# Learned estimates of DFT results

ML-r²SCAN+U shifted to the HSE06 gap predicts that F6LiMnSr (Pa-3, cubic) has a refractive index at long wavelengths of 1.508. ML-r²SCAN+U shifted to the HSE06 gap gives CCaO8P2 (C2/m, monoclinic) a refractive index at long wavelengths of 1.61. ML-r²SCAN+rVV10 shifted to the HSE06 gap predicts that CaCuSe2TeY (Cmcm, orthorhombic) has a refractive index at long wavelengths of 2.67. ML-r²SCAN shifted to the HSE06 gap predicts that Be3V2O8 (beryllium orthovanadate) (C2, monoclinic) has a refractive index at long wavelengths of 2.00.